{"formula": "LaPdSi", "sg": "P213", "xc": "ML-r2SCAN", "ε_2 at 3 eV excluding the intraband (Drude) term": 11.3}
{"formula": "HoIr2", "sg": "Fd-3m", "xc": "ML-r2SCAN", "total solar absorptance of an opaque surface [%]": 33.8}
{"formula": "TaNbNiAg", "sg": "P4mm", "xc": "ML-r2SCAN", "calculated density [g/cm³]": 11.5}
{"formula": "Cs3CeF6", "sg": "Fm-3m", "xc": "ML-r²SCAN+U", "predicted derivative of the band gap with respect to ln V [eV]": 0.07}
{"formula": "Tl4Ga5Hg4F22", "sg": "P-1", "xc": "ML-r2SCAN", "predicted E_g^dir (with SOC) [eV]": 0.73}
{"formula": "MgCd4Se5", "sg": "P3m1", "xc": "ML-r2SCAN", "phonon free energy at 100 K [meV/atom]": 16.7}
{"formula": "La4RuMg5", "sg": "Pmmm", "xc": "ML-r2SCAN", "C13 [GPa]": 28}
{"formula": "CaZnOTe", "sg": "P6_3mc", "xc": "ML-r2SCAN", "largest shear piezoelectric modulus d [pC/N]": 16.8}